ML-DFT (r2SCAN) gives a (11-20)-oriented Mg12PtPd6 surface in R-3 an E_vac − E_F of 3.57 eV.
ML-hybrid DFT (HSE06) predicts that the (010) surface of La2TaO4Cl3 in Pmmn (from the bulk band edges) has an ionization potential of 8.42 eV.
ML-r2SCAN+U predicts that PbMg2GeO6 in R3 has a hole eff. mass of 4.2 m_e.
ML-r2SCAN+rVV10 with HSE06 band edges predicts that C2/m TiO(001) on R-3c Al2O3(01-12), fit 4 (remark: this method failed a lab check) has a barrier height Φ_Bn of 3.15 eV.
ML-DFT (r2SCAN) gives the Ti(Ga) alloy at 700 K a grain boundary segregation free energy of -0.25 eV.
ML-DFT (r2SCAN) predicts that LaPtRh in I4_1md has a plasma frequency ω_p of 2.48 eV.
an ML model of a dielectric-dependent hybrid with spin–orbit coupling predicts that the β-Ga1.75In0.25O3/β-Al1.25In0.25Ga0.5O3 heterojunction grown on β-In0.5Ga1.5O3(−201) (remark: this method failed a lab check) has a valence-band offset (β-In0.25Ga1.75O3 minus β-Al1.25In0.25Ga0.5O3) of 0.24 eV.
ML-r2SCAN+U predicts that a neutral aluminum vacancy in Sr2Al3CrFe7O17 in Pmn2_1 (aluminum chemical potential at its upper limit) has a formation enthalpy of 6.41 eV.
ML-hybrid DFT (HSE06) predicts that N on Si's site in Cu2CdSiSe4 in Pmn21 (remark: further charges may be stable) has an ε(0/1+) − E_v of 0.46 eV.
ML-r2SCAN on a learned potential's paths predicts that W migration by the interstitial mechanism in TiV4W3 in P-4m2 (path: the easiest) has a migration barrier of 0.44 eV.
ML-DFT (r2SCAN) gives Tl4PbRu3 in P3m1 a ρ(300 K) of 97 μΩ-cm.
ML-DFT (r2SCAN) predicts that Au3Nb on amorphous HfSiO4 with 4.5 O/nm² between them (remark: a learned potential made the glass; this method failed a lab check) has an effective work function (EWF) of 5.57 eV.